{"formula": "LiNbO₃ (lithium niobium oxide)", "sg": "R3c", "case": "F on the O site, in the growth limit that most favours this defect", "xc": "ML-r2SCAN with HSE06 band edges", "remark": "further charges may be stable", "formation energy (EF = Eg/2) [eV]": -0.87}
{"formula": "In2PtTe", "sg": "R-3m", "case": "(10-14) surface", "xc": "ML-r2SCAN+rVV10", "vacuum work function [eV]": 4.42}
{"formula": "non-crystalline Al₂₀.₇Si₁₃Ca₄.₆O₆₁.₇", "xc": "ML-r2SCAN with HSE06's shift", "remark": "a learned potential made the glass; this method failed a lab check", "predicted Tauc bandgap Eg [eV]": 6.19}
{"formula": "Hf₃Ta₂Cu₆AgPd₁₂", "sg": "P6₃/mmc", "xc": "ML-DFT (PBEsol)", "shear elastic modulus [GPa]": 77}
{"formula": "YIn3Bi4", "sg": "C2/m", "xc": "ML-r2SCAN+rVV10", "free-carrier plasma frequency [eV]": 4.67}
{"formula": "Na2Ag2UTe4", "sg": "C2/m", "xc": "ML-r2SCAN+rVV10", "hole mass [m₀]": 1.03}
{"formula": "Bi₃FeO₆ (bismuth iron oxide)", "sg": "Cmc2₁", "case": "(110)-oriented surface", "xc": "ML-BEEF-vdW, on RPBE's structures", "adsorption energy ΔE_ads of CO calculated with the BEEF-vdW functional [eV]": -0.07}
{"formula": "Ba₄Sb₂Te₂Se₅", "sg": "P4/mbm", "case": "N on the Te site", "xc": "ML-hybrid DFT (HSE06)", "remark": "further charges may be stable", "acceptor ionization energy (-/0) [eV]": 0.56}
{"formula": "Nb₃Ga₃CuSi₂N₁₁", "sg": "Pc", "xc": "ML-DFT (r2SCAN)", "r2SCAN-calculated ε_inf": 7.70}
{"formula": "Bi₃SbO₇(010) slab", "sg": "C222₁", "xc": "ML-DFT (r2SCAN)", "ionization potential [eV]": 5.10}
{"formula": "monolayer GaS on As(0001)", "xc": "ML-r2SCAN+rVV10", "work of adhesion W_adh for rigid separation [J/m2]": 0.22}
{"formula": "Zr3Ti3GeSi2", "sg": "P-62m", "xc": "ML-hybrid DFT (HSE06)", "predicted energy gap [eV]": 0.00}
{"formula": "non-crystalline Si₁₈.₈Ta₁₃.₁O₆₃.₃N₄.₈", "xc": "ML-hybrid DFT (HSE06)", "remark": "a learned potential made the glass", "predicted band gap including tail states [eV]": 4.23}
{"formula": "Sc12Se9S3N4", "sg": "Pnma", "xc": "ML-DFT (r2SCAN)", "predicted energy gap [eV]": 1.00}
{"formula": "YWN₃ (yttrium tungsten nitride)", "sg": "P2₁/m", "case": "temp. 300 K", "xc": "ML-DFT (r2SCAN)", "phonon thermal conductivity of the isotopically pure crystal [W/m·K]": 10.6}
{"formula": "Cs2Ag2HfS4", "sg": "C222", "xc": "ML-r2SCAN+rVV10", "average electron effective mass [m₀]": 0.47}
{"formula": "Mg₄MnN₄ (magnesium manganese nitride)", "sg": "P1̄", "xc": "ML-DFT (r2SCAN)", "average electron effective mass [m₀]": 2.01}
{"formula": "intermetallic Y₂Pd₃Al₅", "sg": "Cmc2₁", "xc": "ML-DFT (r2SCAN)", "shear elastic modulus [GPa]": 42.1}
{"formula": "ZrSe₂ (zirconium selenide)", "sg": "P3̄m1", "case": "Ag interstitial defect, in the growth limit that most favours this defect", "xc": "ML-r2SCAN+rVV10 with HSE06 band edges", "remark": "further charges may be stable", "formation energy (EF = Eg/2) [eV]": -0.13}
{"formula": "La₃Ce₉Sc₈Te₃S₉", "sg": "P6₃/mcm", "xc": "ML-r2SCAN+rVV10", "shear elastic modulus [GPa]": 42.9}
{"formula": "CaRhGe3", "sg": "Pm-3n", "case": "(110) surface", "xc": "ML-DFT (r2SCAN)", "E_surf [J/m2]": 0.92}
{"formula": "Fm3̄m TiN(100)/Pnma LaGaO₃(100) junction", "xc": "ML-r2SCAN+rVV10", "remark": "this method failed a lab check", "ideal work of separation (W_sep) [J/m2]": 1.50}
{"formula": "Th₃Te₄H₂", "sg": "C222", "xc": "ML-DFT (r2SCAN)", "E_f [eV per atom]": -1.23}
{"formula": "P4₂/mnm MoO₂(100)/C2/c YNbO₄(010), fit 2", "xc": "ML-r2SCAN+rVV10 with HSE06 band edges", "remark": "this method failed a lab check", "n-type Schottky barrier height [eV]": 2.05}